Estimated by a model fitted to DFT

Calculations on the tetragonal Ti5Se4(100)/tetragonal Ca4P2O(001) interface with estimated r2SCAN+rVV10 (remark: this method failed a lab check: work of separation) yield an ideal work of separation (W_sep) of 0.4 J/m².
With estimated r2SCAN+rVV10, we obtain for the Hf(0001)–ruthenium diboride-structured OsB2(110) interface (remark: this method has passed no lab check, and failed one on pairs that react) a separation work of 5.28 J/m².